Within ML-r2SCAN+rVV10 with HSE06 band edges, cubic GaN (110) with a CaMnO3 (001) overlayer is found to have a ΔEv (film relative to the substrate) of -1.46 eV. Within ML-r²SCAN, amorphous Al73Zr23Se4 oxide (remark: a learned potential made the glass) is found to have a static dielectric constant of 12.0.